Values estimated by a neural network for possibly hypothetical materials.

We ran ML-r²SCAN on the (331) surface of TiV2Cr (Fm-3m) and found that its work function is 3.96 eV.

When Os7IrCuSr7O23 (P-1) is calculated with ML-HSE, the predicted energy gap is 0.49 eV.

When non-crystalline SiC:H (49 at.% Si, 40 at.% C and 11 at.% H, density 2.661 g/cm³) is calculated with ML-r²SCAN (remark: a learned potential made the glass), the εs is 12.1.

We ran ML-HSE on NaWSi2 (P21/c) and found that its predicted energy gap is 0.00 eV.